Output of a DFT surrogate for real and hypothetical materials (not simulated directly):

Crystal, Space group, System, Functional, Remark, Result
(001) Ca1 Hf2 Re5 W1 surface, "Cmcm, No. 63", -, ML-r2SCAN meta-GGA, -, surface energy σ 2.34 J m-2
CdCN₂(011̄2) (R3̄m)/CuGaS₂(110) (I4̄2d) interface, -, -, ML-r²SCAN+rVV10 with HSE06 band edges, -, valence band step from CuGaS₂ to CdCN₂ -0.96 eV
Au6 Cu6 Y1, "Immm, No. 71", -, ML-r2SCAN meta-GGA, -, bare plasma frequency ω_pl 5.13 eV
BaGa2O4, I-4, -, ML-r2SCAN meta-GGA, -, conduction-band effective mass 0.39 m_0
(111) Fe1 N1 surface, "F4̄3m, No. 216", -, an ML model of the study of adsorption in HSE06+D4 (starting from r²SCAN's structures), -, ΔE_F* (HSE06+D4) -0.54 eV
Zr7Nb2N9, P6/m, -, ML-r2SCAN meta-GGA, -, shear modulus μ 153 GPa
Ba2 Cu1 Se3, "Amm2, No. 38", "point defect V(Ba)×, Ba-rich limit", ML-r²SCAN+rVV10, -, defect formation energy 6.55 eV
(203) As1 Ba5 Bi6 Gd1 Te14 surface, "Cm, No. 8", -, ML-r²SCAN+rVV10, -, surface energy σ 0.46 J m-2
Ni1 P2 Si1, "P4̄m2, No. 115", -, ML-r2SCAN meta-GGA, -, shear modulus μ 47.0 GPa
GaP(110) (F4̄3m) deposited on PbZrO₃(001) (Pbam), -, -, ML-r²SCAN+rVV10, this method failed a lab check, work per unit area to separate the interface into two free surfaces 0.84 J m-2
ZnO(0001̄) covered by Mo₃Ga, -, -, ML-r²SCAN with HSE06 band edges, this method failed a lab check, barrier height Φ_Bn 0.06 eV
Be1 Ca1 N4 Zr2, "Cmcm, No. 63", "point defect V(N), at the defect's most favorable μ limit", ML-r²SCAN with HSE06 band edges, further charges may be stable, ΔH_f (E_F = E_VBM + E_g/2) -0.80 eV
Zr(0001) (P6₃/mmc) deposited on TiW(100) (Fd3̄m) [bcc (100)], -, -, ML-r²SCAN+rVV10, this method failed a lab check, work per unit area to separate the interface into two free surfaces 3.96 J m-2
amorphous Ho0.6Ga0.4O1.5 on GaN, -, -, ML-r²SCAN with hybrid band edges, a learned potential made the glass; this method failed a lab check; 4f levels left out, conduction band step from GaN to Ho₀.₆Ga₀.₄O₁.₅ 1.05 eV
(110) Ga4 Pr1 Ti2 surface, "I4/mmm, No. 139", -, ML-RPBE, -, RPBE adsorption energy of CH₃ 0.47 eV
Zr5Al3N, P63/mcm, "neutral N vacancy, N-rich", ML-r2SCAN meta-GGA, -, defect formation energy 3.68 eV
Ni1 Te2 Zr1, "Cmce, No. 64", -, ML-r²SCAN+rVV10, -, predicted energy band gap 0.00 eV
(001) Ba3 Bi3 Ca4 O2 Ra1 Sb1 surface, "P2₁/c, No. 14", from the bulk band edges, ML-r2SCAN meta-GGA, -, ionisation energy 2.18 eV
TaNbO5, Pmmn, -, ML-HSE06 hybrid DFT, -, predicted energy band gap 3.79 eV
Mg5 Ni1 O6, "C2/m, No. 12", -, ML-r²SCAN+U, -, effective mass of holes 4.6 m_0
amorphous Si43Y23La21Al13 oxide, -, -, ML-r2SCAN meta-GGA, a learned potential made the glass, predicted gap with tail states 4.54 eV
Al-terminated V₂AlC(0001) (211 MAX type)/Ir(001) interface, -, -, ML-r²SCAN+rVV10, this method failed a lab check, reversible work per unit area to separate the interface into two free surfaces 5.54 J m-2
O8 Si1 Sn3, "Immm, No. 71", point defect Mn(Si), "an ML model of the study of a defect (r²SCAN, against HSE06's band edges)", further charges may be stable, defect formation energy at mid-gap under the most favorable growth conditions -0.32 eV
a-(MgO)₀.₄₆₉(La₂O₃)₀.₁₄₃(SiO₂)₀.₂₆₃(TiO₂)₀.₁₂₆, -, -, ML-r2SCAN meta-GGA, a learned potential made the glass, DC dielectric constant 14.1
(100) Bi5 Ga3 S14 surface, "P4₂/n, No. 86", from the bulk band edges, ML-HSE06 hybrid DFT, -, ionisation energy 6.18 eV
Al6 C5 N2 Nb13, "Imma, No. 74", -, ML-r2SCAN meta-GGA, -, shear modulus μ 125 GPa
MoTa/a-ZrO₂, -, -, ML-r2SCAN meta-GGA, a learned potential made the glass; this method failed a lab check, eWF 3.97 eV
(111) Ca4 F2 O3 surface, "C2/m, No. 12", from the bulk band edges, ML-r2SCAN meta-GGA, -, ionisation energy 4.81 eV
Pb₄(CO₃)I₆·H₂O, "P2₁/m, No. 11", -, ML-HSE06 hybrid DFT, -, predicted energy band gap 3.01 eV
CdPt/a-ZrO₂, -, -, ML-r2SCAN meta-GGA, a learned potential made the glass, ideal work of separation with unrelaxed surfaces 1.10 J m-2
(116) Br3 Cs2 O2 Rb5 surface, "I4/mmm, No. 139", -, ML-r2SCAN meta-GGA, -, surface energy σ 0.19 J m-2
Al3 Hf4 Sc2 Ta5, "P1, No. 1", -, ML-r2SCAN meta-GGA, -, ΔE_f -0.15 eV atom⁻¹